The numbers that follow are not calculations or measurements: all are machine-learned estimates of what the specified method would give. Some random noise has been added.

When the dopant-decorated vacancy C3TeV in diamond-cubic Ge (Fd-3m) is treated with ML-estimated DFT-HSE06, the total binding energy (fully separated minus clustered, neutral charge states throughout) is 3.5 eV.
Turning to the Ta_i-Ti_i associate in 2H-WSe2, the ML-estimated DFT-HSE06 binding energy (positive if they attract) (between neutral defects) amounts to about 3.53 eV.
Method: ML-estimated DFT-HSE06; property: complex binding energy (neutral defects, positive = bound); structure: the niobium-carbon pair (Nb<sub>i</sub>–C<sub>i</sub>) in hexagonal lanthanum(III) oxide; value: 3.9 eV.
Estimated relaxed film-substrate work of separation for TiN (001) bonded to B-type pentoxide-type Nb$_{2}$O$_{5}$ (111) with boron at an areal density of 12.9 nm^-2 in between (remark: not checked against measurements) (ML-estimated DFT-r2SCAN): 0.75 J/m^2.
With the ML-estimated DFT-HSE06 functional, the binding energy (positive if they attract) (between neutral defects) for P on N's site next to interstitial Nb in h-BN (P63/mmc) works out to 1.3 eV.
The work of separation (relaxed, with the impurity staying on whichever surface gives the lower energy) for the Al$_{3}$Sc (111)-on-anti-CdI2-type Ta$_{2}$C (0001) interface carrying manganese at an areal density of 11.1 nm^-2 (remark: not checked against measurements), according to ML-estimated DFT-r2SCAN, is 3.7 J/m^2.
With exchange and correlation described by ML-estimated DFT-HSE06, the binding energy (positive if they attract) (between neutral defects) for a complex of a substitutional ruthenium impurity at the molybdenum site and chlorine at an interstitial site (Ru$_\text{Mo}$–Cl$_\text{i}$) in 2H-moly disulfide is about 0.6 eV.
Modelling the Ca_Si-Bi_Si complex in Si with ML-estimated DFT-HSE06, one finds that the binding energy (positive if they attract) (between neutral defects) is about 1.7 eV.
The ML-estimated DFT-r2SCAN bulk-to-interface transfer energy (dopant energy at the best interface site minus that in the semiconductor) for the Ir$_{2}$Si/Si (110) heterointerface hosting substitutional nitrogen on the Si site (remark: an idealized interface) is -1.3 eV.
Property: interstitial detachment energy (cost of moving the added interstitial far from the cluster, all species neutral); system: interstitial sodium held at a cluster of one Te substituted next to a vacancy in Si; ML-estimated DFT-HSE06 value: 2.41 eV.
The ML-estimated DFT-HSE06 value of the pair binding energy (neutral defects, isolated defects minus complex) for As on P's site next to interstitial Zn in zinc-blende InP (F-43m) is about 0.37 eV.
The ML-estimated DFT-r2SCAN number for the film-substrate work of separation (including relaxation, with the impurity remaining on the surface where it is more stable) of Sn (100) on fluorite-type CoSi$_{2}$ (111) with nitrogen impurities at 9.8e14 cm⁻² where the two meet (remark: not checked against measurements) is 1.0 J/m^2.
The entry for the NiAl (110)-on-olivine-type BeAl$_{2}$O$_{4}$ (100) interface carrying 0.62 ML of sulfur (remark: this method failed a lab check: a work of adhesion's change between two substrates) records the ML-estimated r2SCAN+rVV10 relaxed adhesion energy (work per area to split the interface, minimized over which surface keeps the impurity) as 0.7 J/m^2.
The binding energy (positive if they attract) (between neutral defects) obtained with ML-estimated DFT-HSE06 for an Y substitutional on Sr paired with a Pd substitutional on Sr in tetragonal SrTiO₃ (I4/mcm, no. 140) is 1.1 eV.
